| Formula | Space group | Functional | Resistivity at 300 K [μΩ cm] |
|---|---|---|---|
| Zn2InGe2 | P4/mbm, #127 | ML-r²SCAN | 24.1 |
| Hf4Zr9Ti5N18 | P1 | ML-GGA-PBEsol | 29.5 |
| GdFeGe2 | Cmcm, #63 | ML-GGA-PBEsol | 55 |
| La4Nb4Sb2Ir12O | Im-3 | ML-r²SCAN | 109 |
| Sb2Po3 | C2/m | ML-GGA-PBEsol | 40.2 |
| Y5Mg3C4 | P4/mbm | ML-r²SCAN | 79 |
| BaMg2Au4Al | R-3m, #166 | ML-r²SCAN | 23.3 |
| K7AuSe | P-6m2 | ML-r²SCAN | 13.5 |
| Zr6CuAu2 | I4/mmm | ML-r²SCAN | 39.5 |
| Ni2AgPd3 | P2_1/m, #11 | ML-r²SCAN | 6.0 |
| AlTlRhO4 | P4/mbm, #127 | ML-GGA-PBEsol | 49 |
| HfCo2Au | P4/mmm, #123 | ML-r²SCAN | 16.1 |